Rough figures, taken from calculations and perturbed at random

crystal; symmetry; case; method; remark; result
low quartz (silicon(IV) oxide); -; hydrogen interstitial defect next to nitrogen incorporated on the oxygen sublattice; approximate HSE06; N_O–H_i(-2) is lower with its parts further apart; (0/2−) transition level above the valence band 7.61 eV
monoclinic HfO2; P21/c; Nb on Hf's site next to Sr on Hf's site; approximate HSE06; "the host may rearrange around Nb_Hf–Sr_Hf(+2); a lower state of Nb_Hf–Sr_Hf(+2) may be missing; the host may rearrange around Nb_Hf–Sr_Hf(+1)"; (2+/+) double donor level above the valence band 0.26 eV
zinc-blende InP; F-43m; P on In's site next to Se on P's site; approximate HSE06; at or just beyond a band edge in HSE06; (3+/2+) triple donor level above the valence band -0.02 eV
monoclinic zirconium(IV) oxide; P21/c; silicon incorporated on the zirconium sublattice next to niobium incorporated on the zirconium sublattice; approximate HSE06; -; (+/0) donor level above the valence band 4.42 eV
theta-aluminum(III) oxide; -; vacant aluminum site next to hafnium incorporated on the aluminum sublattice; approximate HSE06; -; (−/2−) double acceptor level above the valence band 2.13 eV
HfSiO4; I41/amd; B on Si's site next to P on Si's site; approximate HSE06; -; (2+/+) double donor level above the valence band -0.23 eV
wurtzite gallium mononitride; P63mc; vacant nitrogen site next to iron incorporated on the gallium sublattice; approximate HSE06; -; (+/0) donor level above the valence band 1.61 eV
B1 magnesium monoxide; -; vacant magnesium site next to aluminum incorporated on the magnesium sublattice; approximate HSE06; -; (+/0) donor level above the valence band 0.04 eV
cubic yttrium sesquioxide; -; zirconium incorporated on the yttrium sublattice next to silicon incorporated on the yttrium sublattice; approximate HSE06; -; (0/−) acceptor level above the valence band 4.72 eV
beta-Si3N4; P63/m; Mg on Si's site next to Mg on Si's site; approximate HSE06; -; (2−/3−) triple acceptor level above the valence band 2.41 eV
cubic calcium difluoride; -; yttrium incorporated on the calcium sublattice next to yttrium incorporated on the calcium sublattice; approximate HSE06; "the host may rearrange around Y_Ca–Y_Ca(-1); the host may rearrange around Y_Ca–Y_Ca(-2)"; (−/2−) double acceptor level above the valence band 8.91 eV
diamond (carbon); -; hydrogen interstitial defect next to a substitutional sulfur atom; approximate HSE06; -; (+/0) donor level above the valence band 3.77 eV